Machine-learning estimates, not calculations

{"compound": "Cmcm ZrSi2(010) on C2/c Cu6Sn5(001)", "method": "ML-r2SCAN+rVV10", "W_sep [J/m2]": 2.56}
{"compound": "TaSi2(10-11) on a Ta2N(10-10) substrate", "method": "ML-r2SCAN+rVV10", "W_sep [J/m2]": 3.73}
{"compound": "Y2C(0001) on a RbPrSe2(10-14) substrate", "method": "ML-r2SCAN+rVV10", "remark": "this method failed a lab check: work of separation", "W_sep [J/m2]": 0.99}
{"compound": "fcc Co(100) on a CaAg(111) substrate", "method": "ML-r2SCAN+rVV10", "W_sep [J/m2]": 2.41}